ML-r²SCAN predicts that a film of Bi3Pb on a-Al2O3, with 2 interfacial O atoms per nm² (remark: a learned potential made the glass; this method failed a lab check) has an effective work function of 4.6 eV.

ML-r²SCAN predicts that a film of OsZr on a-HfSiO4 (remark: a learned potential made the glass; this method failed a lab check) has an effective work function of 3.9 eV.

ML-r²SCAN predicts that a film of BeIn on a-HfSiO4 (remark: a learned potential made the glass; this method failed a lab check) has an effective work function of 4.0 eV.

ML-r²SCAN predicts that a film of BiPb on a-Al2O3 (remark: a learned potential made the glass; this method failed a lab check) has an effective work function of 4.2 eV.

ML-r²SCAN predicts that a film of MoSr on a-ZrO2 (remark: a learned potential made the glass; this method failed a lab check) has an effective work function of 3.6 eV.

ML-r²SCAN gives a film of W3V on a-HfO2 (remark: a learned potential made the glass; this method failed a lab check) an effective work function of 3.8 eV.

ML-r²SCAN gives a film of crystalline Sc3TaC4 on a-Al2O3, with 7 interfacial O atoms per nm² (remark: a learned potential made the glass; this method failed a lab check) an effective work function of 4.2 eV.

ML-r²SCAN gives a film of MgTl on a-ZrO2 (remark: a learned potential made the glass; this method failed a lab check) an effective work function of 3.5 eV.

ML-r²SCAN gives a film of Tc3Pd on a-ZrO2 (remark: a learned potential made the glass; this method failed a lab check) an effective work function of 4.4 eV.

ML-r²SCAN predicts that a film of Si3Ir on a-HfO2, with 4.5 interfacial O atoms per nm² (remark: a learned potential made the glass; this method failed a lab check) has an effective work function of 3.9 eV.

ML-r²SCAN predicts that MoV on amorphous SiO2 (remark: a learned potential made the glass; this method failed a lab check) has an effective work function of 4.0 eV.

ML-r²SCAN predicts that a film of largely disordered Zr3Rh on a-Al2O3 (remark: a learned potential made the glass; this method failed a lab check) has an effective work function of 3.6 eV.

ML-r²SCAN gives a film of IrSn on a-HfO2 (remark: a learned potential made the glass; this method failed a lab check) an effective work function of 4.3 eV.

ML-r²SCAN gives a film of Ga3Ir on a-HfSiO4 (remark: a learned potential made the glass; this method failed a lab check) an effective work function of 4.2 eV.

ML-r²SCAN predicts that a film of Sc3Ru on a-HfO2 (remark: a learned potential made the glass; this method failed a lab check) has an effective work function of 3.3 eV.

ML-r²SCAN gives a film of crystalline OsTi on a-HfO2, with 2 interfacial O atoms per nm² (remark: a learned potential made the glass; this method failed a lab check) an effective work function of 4.1 eV.